Approximate values: calculated results with some random noise added.

With approximate DFT (r2SCAN), the segregation energy at the deepest site for Au dissolved in Co (hcp) at 650 K is -0.6 eV.
What does approximate PBE0 give for the transition level above valence band (+1/0) of C on Al's site next to Cl on O's site in α-Al2O3 (R-3c) (remark: C_Al–Cl_O can rearrange into a lower defect)? 4.98 eV.
Method: approximate DFT (r2SCAN); property: activation energy of diffusion; structure: vacancy-mediated vanadium diffusion on the Cu sublattice in Cu (Fm-3m, cubic, fcc); value: about 2.02 eV.
Here the transition level below conduction band (0/-2) for a pair made of a F interstitial and substitutional Ga on the Si site (F_{i}–Ga_{Si}) in zincblende SiGe (long-range-ordered alloy) (remark: Ga_Si–F_i(0) can rearrange into a lower defect; Ga_Si–F_i can rearrange into a lower defect) is given by approximate hybrid DFT (HSE06) as about 0.42 eV.
Method: approximate DFT (r2SCAN); property: segregation energy per defect; structure: a Σ5 twist (100) grain boundary in Cu with S in hole 2 and S in hole 3 and C for its roomy atom and its tight atom taken out; value: -0.30 eV.
Here the electron barrier from the first layer into the second for GaSb/In0.375Al0.4375Ga0.1875Sb on GaSb(001) is given by approximate HSE06 + SOC as about 0.54 eV.
Entry for diffusion of the F_{O}-V_{O} complex in MgO (Fm-3m, cubic, rock-salt, q = +1) (remark: At the highest saddle the closed shell isn't the lowest electronic state): approximate hybrid DFT (HSE06) migration barrier (in all three dimensions) = 4.0 eV.
If approximate hybrid DFT (HSE06) is used for O_i at the Ge/Si(111) heterointerface (sheet concentration of 1.95×10¹⁴ atoms/cm²), the resulting segregation energy (from the interior of Si) is 0.03 eV.
For the binding energy (positive if they attract) (N_O(-1) + Si_Hf(0) → N_O–Si_Hf(-1)) of a pair made of substitutional Si on the Hf site and substitutional N on the O site (Si_{Hf}–N_{O}) in o-HfO2 (Pca2_1, orthorhombic), approximate hybrid DFT (HSE06) yields 0.45 eV.
For monolayer Bi2Se3 on VS2, the unrelaxed work of separation expected from approximate r²SCAN+rVV10 is about 0.95 J/m².
In this work, the migration barrier (in all three dimensions) for Zn_{i} migration in TiO2 (I4_1/amd, tetragonal, anatase, q = +2) at the approximate DFT (r2SCAN) level is about 0.26 eV.
